Machine-learning estimates, not calculations

| compound | method | remark | work of separation [J/m²] |
|---|---|---|---|
| tetragonal CoPt (001)/tetragonal CdSiAs2 (110) | ML-r2SCAN+rVV10 | this method failed a lab check: work of separation | 3.06 |